Machine-learning estimates, not calculations

Task: estimate the ML-HSE06 result for Nb on Mo's site next to P on Mo's site in 2H-MoS2 in P63/mmc (remark: shallow levels aren't counted).
Answer: transition level above valence band (-1/-2) 0.7 eV

Task: estimate the ML-estimated HSE06 result for a pair made of Cl on the N site and Te on the N site in wurtzite AlN in P6₃mc (remark: shallow levels aren't counted).
Answer: transition level above valence band (0/-1) 5.54 eV

Task: estimate the surrogate HSE06 result for B on Hf's site next to P on Hf's site in HfZrO4 in Pc (an ordered alloy) (remark: shallow levels aren't counted).
Answer: transition level above valence band (+3/+2) 0.45 eV

Task: estimate the surrogate HSE06 result for a pair made of a N-on-B antisite defect and interstitial Fe in hexagonal BN (remark: shallow levels aren't counted).
Answer: transition level above valence band (+2/+1) 0.43 eV

Task: estimate the ML-predicted HSE06 result for Br on O's site next to interstitial Ga in beta-Ga2O3 in C2/m (remark: shallow levels aren't counted).
Answer: transition level above valence band (+4/+2) 3.25 eV

Task: estimate the estimated HSE06 result for a pair made of Ti on the Hf site and W on the Hf site in monoclinic HfO₂ (remark: shallow levels aren't counted).
Answer: transition level above valence band (+2/+1) 2.9 eV

Q: What does estimated HSE06 give for a pair made of Cu on the Zn site and Fe on the Zn site in B4 ZnO (remark: shallow levels aren't counted)?
A: The transition level above valence band (+1/0) is 1.79 eV.

Q: What does ML-estimated HSE06 give for a pair made of Fe on the In site and Hf on the In site in bixbyite In₂O₃ (remark: shallow levels aren't counted)?
A: The transition level above valence band (+2/+1) is 0.24 eV.

Task: estimate the ML-estimated HSE06 result for Sr on Si's site next to W on Si's site in Si2N2O in Cmc21 (remark: shallow levels aren't counted).
Answer: transition level above valence band (-2/-3) 6.52 eV

Task: estimate the ML-HSE06 result for a pair made of Ge on the Si site and interstitial Be in 4H-SiC (remark: shallow levels aren't counted).
Answer: transition level above valence band (+2/0) 2.04 eV

Task: estimate the estimated HSE06 result for a pair made of Hf on the Al site and interstitial vanadium in θ-Al₂O₃ (remark: shallow levels aren't counted).
Answer: transition level above valence band (+3/+2) 2.75 eV

Task: estimate the estimated HSE06 result for a pair made of N on the As site and interstitial C in zinc blende GaAs (remark: shallow levels aren't counted).
Answer: transition level above valence band (+1/0) 0.26 eV

Task: estimate the ML-estimated HSE06 result for a pair made of Ta on the Zr site and interstitial N in monoclinic ZrO₂ (remark: shallow levels aren't counted).
Answer: transition level above valence band (+5/+4) 0.11 eV

Q: What does estimated HSE06 give for a pair made of interstitial C and interstitial Ni in diamond cubic Si (remark: shallow levels aren't counted)?
A: The transition level above valence band (+1/0) is 0.18 eV.

Task: estimate the ML-HSE06 result for a pair made of O on the N site and Sc on the Si site in beta-Si₃N₄ (remark: shallow levels aren't counted).
Answer: transition level above valence band (-2/-4) 5.72 eV

Q: What does ML-predicted HSE06 give for a pair made of Sr on the Zr site and interstitial N in zircon (ZrSiO₄) (remark: shallow levels aren't counted)?
A: The transition level above valence band (+2/+1) is 0.19 eV.

Task: estimate the ML-HSE06 result for a pair made of Cl on the O site and an O monovacancy in cubic Y₂O₃ (remark: shallow levels aren't counted).
Answer: transition level above valence band (+2/+1) 3.97 eV

Task: estimate the ML-predicted HSE06 result for a pair made of Ga on a lattice site and Zn on a lattice site in diamond-cubic Ge in Fd3̄m (remark: shallow levels aren't counted).
Answer: transition level above valence band (-1/-2) 0.27 eV

Q: What does ML-predicted HSE06 give for a pair made of Cu on the Ge site and F on the O site in rutile GeO₂ (remark: shallow levels aren't counted)?
A: The transition level above valence band (0/-1) is 1.09 eV.

Task: estimate the ML-HSE06 result for Be on Ti's site next to O on Ti's site in rutile TiO2 in P42/mnm (remark: shallow levels aren't counted).
Answer: transition level above valence band (+3/+2) 0.2 eV

Task: estimate the ML-predicted HSE06 result for a pair made of S on the O site and an O monovacancy in hexagonal La₂O₃ (remark: shallow levels aren't counted).
Answer: transition level above valence band (0/-2) 4.97 eV

Task: estimate the ML-predicted HSE06 result for a pair made of Se on the F site and Ta on the Ca site in cubic CaF₂ (remark: shallow levels aren't counted).
Answer: transition level above valence band (+5/+4) 1.23 eV

Q: What does surrogate HSE06 give for a pair made of Mg on the Al site and Y on the Al site in rhombohedral AlLaO₃ (remark: shallow levels aren't counted)?
A: The transition level above valence band (+2/+1) is 0.1 eV.

Task: estimate the ML-HSE06 result for a pair made of Nb on the Si site and P on the Si site in alpha-quartz SiO₂ in P3₂21 (remark: shallow levels aren't counted).
Answer: transition level above valence band (-1/-2) 7.06 eV